# ML estimates for real and hypothetical materials (not calculations)

With ML-r²SCAN+rVV10, we obtain for amorphous Zn64Sb36 oxide (remark: a learned potential made the glass) a density of 5.91 g/cm³.

With ML-r²SCAN, we obtain for Ba6LaAg11B in No. 8 a resistivity at 300 K of 80 μΩ cm.

Calculations on ZnIn2SnO6 in No. 1 with ML-r²SCAN+rVV10 yield a shear modulus of 65 GPa.

With ML-HSE06, we obtain for Rb3PaNp3Se8 in No. 166 an estimated band gap of 1.50 eV.

Calculations on BaSnPd4Pb2S10 in Pmna with ML-HSE06 yield an estimated band gap of 1.49 eV.

With ML-r²SCAN+U, with HSE06's ε∞, we obtain for Bi2NiO5 in No. 1 a static dielectric constant of 23.1.

With ML-DD-RSH-CAM with spin-orbit coupling, we obtain for KZnGaBr4 in No. 11 an estimated band gap of 5.37 eV.

With ML-r²SCAN, we obtain for a (110)-oriented La2MnO5 surface in No. 12 a surface energy of 0.98 J/m2.